Estimates, from a fitted model

compound | ML-estimated electrical resistivity [μΩ cm]
CaGe5, 99
Co2.66Al0.19S0.1Se3.9, 337
Pd4Co9Tb, 29.1
PrCu4Ni2Pt2, 18.8
TaZn, 35.2
Pr$_{3}$CoCu$_{2}$, 101
CePt$_{2}$Ge$_{2}$, 70
MgAlPd2, 9.3
Ba$_{3}$O, 90
MnFeSb, 266
V$_{2}$PdS$_{4}$, 678
Si$_{3}$Rh$_{5}$, 80
Fe2SmAs3, 411